Estimated by a model fitted to DFT

{"compound": "L12 Ni₃Si (100)/hexagonal Tc (0001) interface", "method": "ML-predicted r²SCAN+rVV10", "ideal work of separation (W_sep) [J m⁻²]": 5.44}